Learned estimates of DFT results for known or invented materials.

Calculations on AlGe2Bi (space group P4/mmm) with ML-r2SCAN+rVV10 yield a formation enthalpy of 0.26 eV atom⁻¹.
Calculations on triclinic AlAgBrCl₃ (space group P1, no. 1) with ML-G0W0 with spin-orbit coupling yield an estimated energy gap of 6.22 eV.